ML-r2SCAN shifted to the HSE06 gap gives Sc2SrO4 (space group #62) an α_dir(589 nm) of 0 per μm.

ML-r²SCAN gives IrRhLaY (space group #216) an interband ε_2 averaged over 800–2500 nm of 46.

ML-r²SCAN predicts that Pt4Zr3Si4 (space group #71) has a K/G of 2.0.

ML-r2SCAN+rVV10 predicts that the Tl(0001)/Y2O3(110) interface (remark: this method failed a lab check) has a θ_c of 61 °.

ML-r²SCAN gives Mg2Ir2CaC (space group #123) a spectral extent of optical hyperbolicity of 0.00 eV.

ML-r²SCAN predicts that La8Co3Rh2 (space group C2/m) has an ω_p,max of 2.6 eV.

ML-r²SCAN gives Ba5Cu8Ge30Ir12 (space group #42) a net spin moment of 0.00 μB per atom.

ML-HSE06 gives CrMg2AsPO8 (space group #3) a normal-incidence reflectance below the band gap of 0.07.